Learned estimates of DFT results for materials that may not exist:

Cu<sub>2</sub>CdGeTe<sub>2</sub>Se<sub>2</sub> (Fmm2), La at the Cd position | ML-DFT-HSE06 (remark: further charges may be stable) | (0/+) thermodynamic transition level above the valence band edge 0.62 eV
amorphous SiO<sub>2</sub>/HfO<sub>2</sub> stack with an oxide layer whose cations are 75% ytterbium and 25% aluminum | ML-DFT-r2SCAN (remark: a learned potential made the glass; this method failed a lab check; the HfO2 is largely crystalline) | threshold voltage shift -0.186 V
Ca<sub>3</sub>V<sub>2</sub>Se<sub>8</sub>(0001) surface (R-3m), from the bulk band edges | ML-r2SCAN+rVV10 | ionization energy 5.55 eV
amorphous Zr60Co29Ta11 oxide | ML-r2SCAN with HSE06's shift (remark: a learned potential made the glass; this method failed a lab check) | predicted Tauc band gap 4.40 eV
Cr<sub>2</sub>Cl<sub>3</sub> (C2/m) | ML-r2SCAN+rVV10 | valence-band hole effective mass 7.7 mₑ
aluminum strontium calcium oxynitride glass (Sr/(Al+Sr+Ca) = 0.12, Ca/(Al+Sr+Ca) = 0.09, N/(N+O) = 0.4) | ML-r2SCAN+rVV10 (remark: a learned potential made the glass) | modulus of elasticity in tension 144 GPa
PdSn<sub>4</sub>/GaAs (001) Schottky junction | ML-DFT-r2SCAN | interfacial energy γ 0.64 J/m²
Y3HfTa6V2 (Cm) | ML-DFT-r2SCAN | G 38.3 GPa